Estimates, from a fitted model

For each compound: ML-estimated band gap [electron-volts]; ML-estimated formation enthalpy [eV/atom]; ML-estimated thermal conductivity λ [W/m·K]; ML-estimated dielectric constant
Ag0.4Tl0.6TmSe2 (silver thallium thulium selenide) = 1.5 -1.4 0.90 18.9
Sb2SiZn = 1.2 -0.06 12.8 14.1
K2NaBiCl6 (potassium sodium bismuth chloride) = 3.2 -1.7 0.59 10.0
HfNiAgTe3 (hafnium nickel silver telluride) = 0.32 -0.54 0.73 25.3
Ge0.98As0.02Te = 0.68 -0.21 1.75 103
AsHgRbS3 = 2.3 -0.58 0.54 13.4
Sn0.3TePb0.7 [Fm-3m] = 0.12 -0.35 1.83 444
ILi6S5Sb = 2.6 -1.1 1.14 9.6
Ca2NiO6Sb = 2.4 -2.4 3.12 14.7
CsO2STa = 2.4 -2.4 1.66 29.4
CdFSTl = 2.5 -1.2 0.90 34.4
Nd3W0.6Mo0.4O6F3 = 3.5 -3.5 1.58 18.3
Na2.65Al2.35TeO6 = 4.3 -2.5 2.08 7.6
B2Na3O12Ta3 = 4.3 -2.8 2.53 38.9
Cl3Gd3MoO6 = 3.1 -3.0 1.51 16.2
Zn1.92Ti0.988Zr0.052O4 (zinc titanium zirconium oxide) = 3.3 -2.5 2.15 22.1
Sn0.65Cu0.35S2 (tin copper sulfide) [P-3m1] = 1.1 -0.40 3.33 15.5
CdO0.93F0.07 = 2.7 -1.4 5.0 17.8
Ag2SeS3 = 1.8 -0.10 0.51 10.1
ordered CaAgAs0.5P0.5 = 0.65 -0.8 1.53 19.9
BrInO3Ti [P2_1/c] = 3.0 -2.4 2.13 14.1
As2Co4O15Te3 = 3.3 -1.3 1.66 10.3
Gd4PS9Sb = 2.4 -1.7 0.91 16.8
Ca2C(OCl)2 = 5.5 -2.5 2.80 7.4
Ba3ClInSSe3 = 3.0 -2.0 0.75 12.6
LuIn3S1.8Te4.2 = 1.2 -0.79 0.65 16.0
Na2Nd2Ru3O10 (sodium neodymium ruthenium oxide) = 0.31 -2.1 2.80 20.3
Na2Be4Al4O11 = 7.2 -3.1 4.97 7.3
CeScS3 (cerium scandium sulfide) = 1.3 -2.3 1.45 22.0
K2RuO3 = 0.68 -1.5 2.41 11.7
Cd0.36Hg0.64S = 1.4 -0.42 1.27 14.4
Au2.99Cu0.01SbS3 = 1.8 -0.15 0.54 22.9